{"formula": "Mg3GaO4", "sg": "I-42m", "case": "(001) surface", "xc": "ML-DFT-r2SCAN", "surface energy [J/m²]": 0.66}
{"formula": "(100) monoclinic Hf5Rb4O12 surface", "sg": "Pm, No. 6", "xc": "ML-r2SCAN+rVV10", "ionization energy [eV]": 3.57}